# Properties predicted by machine learning for possibly hypothetical materials

[ML-r2SCAN with HSE06 band edges] NaNO3 (P-1), Tm on Na's site, in the growth that favours it most (remark: further charges may be stable): energy of defect formation with the Fermi level at the gap centre = 2.80 eV